Surrogate-model predictions for possibly hypothetical materials.

Ce(111) on a ReO3(110) substrate
functional: ML-r2SCAN+rVV10
remark: this method failed a lab check
Young contact angle θY: 7 degrees

Ce2Sc6SnGe4C in P4/mbm
functional: ML-r²SCAN
ε2 at 2 eV excluding the intraband (Drude) term: 17.9